Surrogate-model predictions for real and hypothetical materials (not calculations):

[ML-r2SCAN+rVV10] monoclinic Ba4RhK (C2/m): reflectance (dip in reflectance) = 39 %
[ML-DFT (r2SCAN)] hexagonal Sb2In6Cu3 (P-62m): mean interband ε2 from 800 to 2500 nm = 72
[ML-r2SCAN with spin–orbit coupling] NiNb2N4 (C2/c): valence spin splitting = 0.0 meV
[ML-r2SCAN with spin–orbit coupling] monoclinic Na4CaMgO8 (C2/c): valence spin splitting coefficient α = 0.000 eV Å